Task: estimate the ML-DFT-r2SCAN result for Ba2MgSn6 (P-3m1).
Answer: plasma frequency 4.44 eV

Task: estimate the ML-DFT-r2SCAN result for Hf6CrGa2 (P-62m).
Answer: plasma frequency 2.55 eV

Task: estimate the ML-DFT-r2SCAN result for Mg$_{4}$HfAu$_{5}$ (Fmm2).
Answer: plasma frequency 5.44 eV

Q: What does ML-DFT-r2SCAN give for Ta$_{6}$CoB$_{2}$ (P$\bar{6}$2m)?
A: The plasma frequency is 3.61 eV.

Q: What does ML-DFT-r2SCAN give for MoNi$_{8}$Ir$_{2}$ (P$\bar{1}$)?
A: The plasma frequency is 2.96 eV.

Q: What does ML-DFT-r2SCAN give for Sc12Ti8SiB3 (P63/mmc)?
A: The plasma frequency is 1.33 eV.

Q: What does ML-DFT-r2SCAN give for La$_{2}$Mn$_{3}$Cu$_{9}$Sb$_{7}$ (P2$_{1}$2$_{1}$2$_{1}$)?
A: The plasma frequency is 1.27 eV.

Task: estimate the ML-DFT-r2SCAN result for Sc$_{4}$Co$_{17}$RhAu$_{2}$ (P6/mmm).
Answer: plasma frequency 3.40 eV